| Compound | Symmetry | Theory | Elastic constant C11 [GPa] |
|---|---|---|---|
| Ti₁₂Al₄CuRe | R3m, no. 160 | ML-DFT (r2SCAN) | 211 |
| DyHf₃Ir₂ | Pmc2₁, no. 26 | ML-DFT (r2SCAN) | 201 |